crystal  theory  interface dipole [eV]
Fm-3m AgCl(100) on Pmn21 Cu2HgSiS4(010)  ML-r2SCAN+rVV10  0.18
trigonal CaZn$_{2}$As$_{2}$(0001)/trigonal GeO$_{2}$(10-10) stack, coincidence cell 2  ML-r2SCAN+rVV10  -1.92
cubic CaTe(100)/cubic CsAu(110) stack  ML-r2SCAN+rVV10  1.14
fcc Au(111)/stannite Cu$_{2}$CdSnTe$_{4}$(001) stack  ML-r2SCAN+rVV10  0.67
orthorhombic BaSi$_{2}$O$_{5}$(100)/cubic C(111) stack  ML-r2SCAN+rVV10  -0.78
cubic ZrO$_{2}$(111)/rhombohedral NaNO$_{3}$(11-20) stack  ML-r2SCAN+rVV10  0.75
tetragonal CoPt(001)/rhombohedral SrZrN$_{2}$(10-14) stack  ML-r2SCAN+rVV10  2.37
Fm-3m K2O(111) on Fm-3m LaP(100)  ML-r2SCAN+rVV10  -2.08
bcc V(100)/triclinic In$_{4}$Sn$_{3}$O$_{12}$(001) stack  ML-r2SCAN+rVV10  -0.98
rhombohedral Al$_{2}$O$_{3}$(0001)/orthorhombic PtF$_{4}$(010) stack  ML-r2SCAN+rVV10  -3.14
tetragonal AgAlSe$_{2}$(101)/cubic CdS(110) stack  ML-r2SCAN+rVV10  0.16
cubic InAs(110)/monoclinic ZrO$_{2}$(110) stack  ML-r2SCAN+rVV10  1.04
orthorhombic PbZrO$_{3}$(100)/hexagonal CuAlO$_{2}$(10-10) stack  ML-r2SCAN+rVV10  -0.29
hexagonal ZnO(11-20)/monoclinic YTaO$_{4}$(001) stack  ML-r2SCAN+rVV10  -0.86
rock-salt PaN(110)/half-Heusler LiZnP(110) stack, coincidence cell 2  ML-r2SCAN+rVV10  -0.65
P3221 SiO2(10-10) on Pm-3m SrMnO3(100)  ML-r2SCAN+rVV10  1.64
hexagonal WC(10-10)/rhombohedral PrAlO$_{3}$(10-14) stack  ML-r2SCAN+rVV10  1.25
fcc Au(111)/monoclinic TiS$_{3}$(101) stack  ML-r2SCAN+rVV10  0.19
Pnma LaAsTe(100) on Pnma YCuS2(001)  ML-r2SCAN+rVV10  -1.40
cubic BaNbO$_{3}$(110)/trigonal Si$_{3}$N$_{4}$(10-10) stack  ML-r2SCAN+rVV10  -1.56
rhombohedral LaAlO$_{3}$(11-20)/cubic Rb$_{2}$O(111) stack  ML-r2SCAN+rVV10  1.11
trigonal Te(10-10)/kesterite Cu$_{2}$ZnSnS$_{4}$(001) stack, coincidence cell 2  ML-r2SCAN+rVV10  -0.41
P63/mmc AuSn(10-10) on P63/mmc MoSe2(0001)  ML-r2SCAN+rVV10  -0.07
Im-3m Mo(100) on Amm2 BaTiO3(100)  ML-r2SCAN+rVV10  -0.48
rhombohedral B$_{6}$P(10-11)/cubic GaAs(110) stack  ML-r2SCAN+rVV10  1.03
cubic Ge(100)/rock-salt LiI(100) stack  ML-r2SCAN+rVV10  0.62
F-43m BP(110) on Fd-3m Bi2Sn2O7(110)  ML-r2SCAN+rVV10  0.91
triclinic Bi$_{4}$O$_{7}$(010)/hexagonal MoSe$_{2}$(0001) stack  ML-r2SCAN+rVV10  -0.27
cubic GaAs(110)/cubic TiNiSn(110) stack  ML-r2SCAN+rVV10  0.12
cubic Dy$_{2}$O$_{3}$(110)/tetragonal Si$_{3}$Ge(112) [diamond structure (110)] stack  ML-r2SCAN+rVV10  -3.09
fluorite CaF$_{2}$(111)/tetragonal Ag$_{2}$BaGeS$_{4}$(100) stack  ML-r2SCAN+rVV10  -0.53
rhombohedral Bi$_{2}$Te$_{3}$(0001)/chalcopyrite AgAlTe$_{2}$(103) stack, coincidence cell 4  ML-r2SCAN+rVV10  -0.46